A machine-learned model estimated all of the following values to approximate the stated functional; they are not calculations or measurements. Some random noise has been added.

With ML-estimated HSE06 hybrid DFT, the pair binding energy (neutral pair from neutral constituents, positive if bound) for a nearest-neighbor N_O–Auᵢ pair in tetragonal strontium titanate (I4/mcm) is about 1.61 eV.
When a molybdenum-on-zinc substitution adjacent to an iron-on-zinc substitution in zinc blende ZnSe (F-43m, no. 216) is treated with ML-estimated HSE06 hybrid DFT, the binding energy (positive if they attract) (between neutral defects) is about 1.2 eV.
The table lists the ML-estimated HSE06 hybrid DFT association energy for neutral pair from neutral constituents (> 0 is attractive) for the hafnium–cobalt complex (Hf_Zr–Co_Zr) in monoclinic ZrO₂ (P2₁/c) as 0.4 eV.
What does ML-estimated HSE06 hybrid DFT give for the E_b (positive means attraction) for neutral pair from neutral constituents of the Be-Cl pair (Be_Ga–Cl_i) in GaSb-I? 1.23 eV.
In the case of the Ca_Ti–Au_Sr center in antiferrodistortive SrTiO3, the complex binding energy for neutral defects (> 0 is attractive) from ML-estimated HSE06 hybrid DFT is -0.19 eV.
The ML-estimated HSE06 hybrid DFT result for the pair binding energy (neutral defects, > 0 is attractive) of Cr in an interstitial position adjacent to an As substitutional on Ti in tetragonal strontium titanate (I4/mcm, #140) is 1.3 eV.
Estimated E<sub>bind</sub> (positive if bound) for neutral defects for a nearest-neighbor H<sub>Te</sub>–Ru<sub>i</sub> pair in cubic cadmium telluride (ML-estimated HSE06 hybrid DFT): about 1.91 eV.
[ML-estimated HSE06 hybrid DFT] The E_bind (isolated defects minus complex) for neutral pair from neutral constituents for a pair made of an Ag interstitial and Mg replacing Sn in cassiterite (tin dioxide) is 3.28 eV.
